Surrogate-model predictions

estimated r2SCAN+rVV10 gives a film of CoSn(0001) on ZrGe2(010) a work of interfacial separation of 3.3 J/m².

estimated r2SCAN+rVV10 predicts that a film of Cu3Al(100) on rhombohedral Ga2O3(10-11) (remark: this method failed a lab check: work of separation) has a work of interfacial separation of 2.1 J/m².